Estimated by a model fitted to DFT

{"formula": "α-Al2O3", "case": "Cd substituting for Al paired with a Fe_Al substitution", "xc": "ML-HSE06", "remark": "shallow levels aren't counted", "thermodynamic +2/+1 level above the valence band [eV]": 0.19}
{"formula": "zinc-blende GaSb", "case": "B on the Ga site next to Ga at a Sb site", "xc": "ML-predicted HSE06", "remark": "shallow levels aren't counted", "transition level above valence band (-1/-2) [eV]": 0.29}
{"formula": "HfO2", "sg": "Pca21", "case": "P occupying one O site and the As_Hf substitutional defect side by side", "xc": "ML-estimated HSE06", "remark": "shallow levels aren't counted", "+4/+2 level relative to the VBM [eV]": 2.34}
{"formula": "germanium", "case": "extra, interstitial copper atom next to an extra, interstitial hydrogen atom", "xc": "ML-estimated HSE06", "association energy for Cu_i(+1) + H_i(-1) → Cu_i–H_i(0) [eV]": 1}
{"formula": "cubic In2O3", "case": "nearest-neighbour pair of the Sc-on-In substitution and Ge substituting for In", "xc": "surrogate HSE06", "remark": "shallow levels aren't counted", "(+2/+1) level measured from the valence band maximum [eV]": 0.24}
{"formula": "tetragonal SrTiO3", "sg": "I4/mcm", "case": "Mg occupying one Sr site as a nearest neighbour of substitutional Al on the Ti site", "xc": "ML-estimated HSE06", "remark": "shallow levels aren't counted", "transition level below conduction band (+1/-1) [eV]": 2.94}
{"formula": "Si-I", "case": "P_Si substitutional defect with one K atom in an interstitial position as its nearest neighbour", "xc": "ML-HSE06", "binding energy of the complex formed via P_Si(+1) + K_i(+1) → P_Si–K_i(+2) [eV]": -0.44}
{"formula": "Hf0.5Zr0.5O2 in hafnia's polar orthorhombic form, with Hf and Zr in alternate (001) planes", "case": "magnesium substituting for zirconium next to manganese at a hafnium site", "xc": "estimated HSE06", "remark": "shallow levels aren't counted", "transition level above valence band (-4/-5) [eV]": 5.12}
{"formula": "zinc-blende GaAs", "case": "Zr on Ga's site next to interstitial C", "xc": "estimated HSE06", "fixed-charge binding energy for Zr_Ga(+1) + C_i(-1) → Zr_Ga–C_i(0) [eV]": 0.79}
{"formula": "quartz-type GeO2", "case": "P_Ge substitution beside a K_Ge substitution", "xc": "ML-predicted HSE06", "remark": "shallow levels aren't counted", "energy of the 0/-1 transition above the valence band top [eV]": 2.26}
{"formula": "quartz (SiO2)", "sg": "P3221", "case": "1NN complex of substitutional Al on the Si site with the Si_i defect", "xc": "surrogate HSE06", "remark": "shallow levels aren't counted", "transition level above valence band (+2/+1) [eV]": 0.17}
{"formula": "InGaZnO4", "sg": "P2/m", "case": "Al in place of one Ga atom next to a Mn_i interstitial, an ordered alloy", "xc": "ML-predicted HSE06", "stabilization energy of the pair in Al_Ga(0) + Mn_i(+2) → Al_Ga–Mn_i(+2) [eV]": 0.07}
{"formula": "zincite (ZnO)", "case": "one Ga atom in place of a host Zn atom adjacent to an interstitial Zn atom", "xc": "ML-predicted HSE06", "remark": "shallow levels aren't counted", "transition level above valence band (+3/+1) [eV]": 2.27}
{"formula": "4H-SiC", "sg": "P63mc", "case": "interstitial Cl next to interstitial vanadium (V, which isn't a vacancy)", "xc": "surrogate HSE06", "binding energy for Cl_{i}[+1] + vanadium_{i}[+1] ⇌ (Cl_{i}–vanadium_{i})[+2] (positive means attraction) [eV]": 0.84}
{"formula": "ZnSe", "sg": "F-43m", "case": "Ni_Zn–V_Zn pair, q = 0, zinc-blende", "xc": "ML-predicted r2SCAN", "migration barrier [eV]": 1.55}
{"formula": "C", "sg": "Fd-3m", "case": "O in interstitial configuration with charge 0, diamond-cubic", "xc": "ML-predicted r2SCAN", "energy barrier for diffusion (excluding formation) [eV]": 3.6}
{"formula": "bixbyite Sc2O3", "case": "complex of substitutional Mg on the Sc sublattice and Sb substituting for Sc", "xc": "surrogate HSE06", "binding energy of the +2 complex [eV]": 0.2}
{"formula": "rock-salt MgO", "case": "Ti_Mg-Li_i pair", "xc": "ML-estimated HSE06", "binding energy for all-neutral constituents [eV]": 0.47}
{"formula": "litharge-type SnO", "case": "C substituting for O paired with a Sn vacancy", "xc": "surrogate HSE06", "equilibrium binding energy at the valence band's top [eV]": 4.25}
{"formula": "sinoite (Si2N2O)", "case": "substitutional B on the Si sublattice paired with a Nb_Si substitution", "xc": "ML-HSE06", "binding energy for all-neutral constituents [eV]": 3.31}
{"formula": "beta-Si3N4", "sg": "P63/m", "case": "Zr replacing a Si atom next to an O_i interstitial", "xc": "ML-estimated HSE06", "binding energy of the neutral pair [eV]": 0.95}
{"formula": "AlN", "sg": "P63mc", "case": "Ge(i) in the -2 charge state, wurtzite", "xc": "estimated HSE06", "long-range migration barrier [eV]": 1.7}
{"formula": "wurtzite BeO", "case": "first-neighbour pair formed by In on the Be sublattice and a single Ni interstitial", "xc": "ML-predicted HSE06", "binding energy with the Fermi level at mid-gap [eV]": 0.43}
{"formula": "wurtzite GaN", "case": "nearest-neighbor pair of a Fe atom at an interstitial site and Sc at a Ga site", "xc": "ML-predicted HSE06", "remark": "shallow levels aren't counted", "energy of the +3/+2 transition above the valence band top [eV]": 0.15}
{"formula": "rutile TiO2", "case": "one Ga atom in place of a host Ti atom with a single Sr atom replacing Ti as its nearest neighbour", "xc": "estimated HSE06", "binding energy (positive if they attract) (Ga_Ti(-1) + Sr_Ti(0) → Ga_Ti–Sr_Ti(-1)) [eV]": 0.54}
{"formula": "cubic BN", "case": "complex of K replacing a B atom and an Y atom occupying a B site", "xc": "surrogate HSE06", "remark": "shallow levels aren't counted", "thermodynamic 0/-1 level above the valence band [eV]": 2.43}
{"formula": "YOF", "sg": "R-3m", "case": "Sn_i in charge state 0, rhombohedral", "xc": "ML-predicted r2SCAN", "migration energy [eV]": 1.43}
{"formula": "monoclinic ZrO2", "case": "Sn_Zr-O_i pair", "xc": "surrogate HSE06", "binding energy (positive if they attract) (Sn_Zr(0) + O_i(-2) → Sn_Zr–O_i(-2)) [eV]": 0.08}
{"formula": "HfSiO4", "sg": "I41/amd", "case": "F_O-Na_Si complex", "xc": "estimated HSE06", "remark": "shallow levels aren't counted", "energy of the +1/0 transition below the conduction band bottom [eV]": 6.01}